Rough figures, taken from calculations and perturbed at random

Compound; System; Functional; Remark; Binding energy (positive if they attract) (Fermi level at the host's own trapped hole's level) [eV]
m-HfO2; nearest-neighbour configuration of S occupying one O site and La on the Hf sublattice; approximate HSE06; "the host may rearrange around La_Hf–S_O(+7); La_Hf–S_O(+7) may not be converged; the host may rearrange around La_Hf(+2); S_O(+8) may not be converged; a level of La_Hf–S_O may be missing"; -0.05